According to ML-r2SCAN meta-GGA, La2HfSi2MoC in Pmc21 has a plasma frequency of 2.05 eV.